# A fitted model's guesses for materials that may not exist (not simulated directly)

[ML-r2SCAN meta-GGA] orthorhombic ScGa4N5 in Cmc2_1, #36: magnetic moment per atom = 0.000 μB per atom